Q: What does ML-r2SCAN+U give for WVTiMgO₇ (space group P4₁22)?
A: The formation energy from the elements is -2.73 eV per atom.

Task: estimate the ML-GGA-PBEsol result for BaSrCr2Ge4Ru2 (space group P4/mmm).
Answer: formation energy from the elements -0.32 eV per atom